Estimated by a model fitted to DFT

Hf (0001) deposited on diamond-structured C (111) | surrogate r2SCAN+rVV10 (remark: this method failed its lab check) | work of separation 3.1 J/m²